Properties predicted by machine learning for real and hypothetical materials (not simulated directly).

The (310) surface of SrSbO<sub>3</sub> in Pm-3m was studied in ML-r2SCAN+rVV10, where its specific surface energy equals 0.5 J m-2.